ML estimates for real and hypothetical materials

Task: estimate the ML-DD-r2SCANH with spin-orbit coupling result for C13H15IO4 (#1).
Answer: predicted E_g 6.1 eV

Q: What does ML-r²SCAN give for TiCr2C2 (#166)?
A: The unscreened plasma frequency is 2.9 eV.